| crystal | functional | remark | result |
|---|---|---|---|
| Hg0.1875Cd0.8125S/In0.6875Ga0.3125As on In0.6875Ga0.3125As(001) | ML-HSE06 with spin–orbit coupling | this method failed a lab check | valence band step from In0.6875Ga0.3125As to Hg0.1875Cd0.8125S -1.1 eV |
| junction between AlAs0.875Sb0.125 and Hg0.6875Mg0.3125S (substrate: GaSb(001)) | ML-HSE06 with spin–orbit coupling | this method failed a lab check | valence band step from Hg0.6875Mg0.3125S to AlAs0.875Sb0.125 0.8 eV |
| junction between InAs and AlAs0.6875Sb0.3125 (substrate: InP(001)) | ML-HSE06 with spin–orbit coupling | this method failed a lab check | valence band step from AlAs0.6875Sb0.3125 to InAs 0.2 eV |
| junction between In0.5625Ga0.4375As and In0.5625Al0.4375P (substrate: In0.375Al0.625As(001)) | ML-HSE06 with spin–orbit coupling | this method failed a lab check | valence band step from In0.5625Al0.4375P to In0.5625Ga0.4375As 0.6 eV |
| junction between In0.4375Ga0.5625As0.5P0.5 and InP (substrate: In0.962Ga0.038P(001)) | ML-HSE06 with spin–orbit coupling | this method failed a lab check | valence band step from InP to In0.4375Ga0.5625As0.5P0.5 0.3 eV |
| junction between GaAs0.5625P0.4375 and GaAs0.625P0.375 (substrate: Si(001)) | ML-HSE06 with spin–orbit coupling | this method failed a lab check | valence band step from GaAs0.625P0.375 to GaAs0.5625P0.4375 0.0 eV |
| junction between MgS0.875Se0.0625Te0.0625 and Hg0.0625Mg0.9375S (substrate: ZnTe(001)) | ML-HSE06 with spin–orbit coupling | this method failed a lab check | valence band step from Hg0.0625Mg0.9375S to MgS0.875Se0.0625Te0.0625 0.4 eV |
| junction between GaAs0.5625P0.4375 and Al0.875Ga0.125As (substrate: GaP0.9375Sb0.0625(110)) | ML-HSE06 with spin–orbit coupling | this method failed a lab check | valence band step from Al0.875Ga0.125As to GaAs0.5625P0.4375 0.2 eV |
| junction between AlP0.9375Sb0.0625 and In0.3125Al0.6875As (substrate: GaAs(001)) | ML-HSE06 with spin–orbit coupling | this method failed a lab check | valence band step from In0.3125Al0.6875As to AlP0.9375Sb0.0625 -0.4 eV |
| junction between In0.1875Ga0.8125As0.3125Sb0.6875 and GaAs0.1875Sb0.8125 (substrate: GaSb(110)) | ML-HSE06 with spin–orbit coupling | this method failed a lab check | valence band step from GaAs0.1875Sb0.8125 to In0.1875Ga0.8125As0.3125Sb0.6875 -0.1 eV |
| junction between In0.4375Ga0.5625As and In0.125Ga0.875P (substrate: GaP(001)) | ML-HSE06 with spin–orbit coupling | this method failed a lab check | valence band step from In0.125Ga0.875P to In0.4375Ga0.5625As 0.8 eV |
| junction between In0.6875Al0.125Ga0.1875As and InP (substrate: InP(110)) | ML-HSE06 with spin–orbit coupling | this method failed a lab check | valence band step from InP to In0.6875Al0.125Ga0.1875As 0.5 eV |